Neural-network predictions for real and hypothetical materials (not calculations).

| formula | space group | method | hole mass [m_e] |
|---|---|---|---|
| Ge3 O6 S9 Si2 Sn5 | #162 | ML-r²SCAN+rVV10 | 1.35 |